Task: estimate the ML-DFT (r2SCAN) result for the (0001) surface of LaYNb2O6 (space group P63/mcm).
Answer: surface energy γ 1.42 J/m^2

Q: What does ML-r2SCAN+rVV10 give for orthorhombic Pa1 Rb1 S2 Se1 (210) (space group P222₁)?
A: The surface energy γ is 0.49 J/m^2.

Task: estimate the ML-DFT (r2SCAN) result for trigonal Co17 In2 Mg2 (011̄3) (space group P3m1).
Answer: surface energy γ 1.71 J/m^2

Task: estimate the ML-DFT-PBEsol result for tetragonal Ge1 La4 N3 (114) (space group I4/mmm).
Answer: surface energy γ 0.75 J/m^2

Task: estimate the ML-DFT (r2SCAN) result for the (111) surface of MnCu5Sn2 (space group P4/mmm).
Answer: surface energy γ 1.02 J/m^2

Task: estimate the ML-DFT (r2SCAN) result for tetragonal Ca1 Cu2 Te4 Zn1 (001) (space group I4̄2m).
Answer: surface energy γ 0.23 J/m^2

Task: estimate the ML-DFT (r2SCAN) result for orthorhombic O4 V1 Zn2 (121) (space group Imma).
Answer: surface energy γ 1.01 J/m^2

Task: estimate the ML-DFT (r2SCAN) result for the (110) surface of AgFeSe2 (space group I-42d).
Answer: surface energy γ 0.42 J/m^2